At the ML-DFT (r2SCAN) level, Cu₂FeGe₃S₈ (R-3m) (evaluated at temperature T = 300 K) shows a median speed (heat carriers) of 3.12 km/s. According to ML-r2SCAN shifted to the HSE06 gap, SrSi(VO₄)₂ (P-3) has a refractive index at 589 nm (across c) of 2.00. According to ML-DFT (r2SCAN), Y₂Pd₃Al₅ (Cmc2₁) has a states at Fermi level with spin-orbit coupling of 0.437 per eV per atom. According to ML-r2SCAN+U, Cr₃Ni(OH)₆Br₂ (R-3m) has a volume of 11.2 Å³ per atom.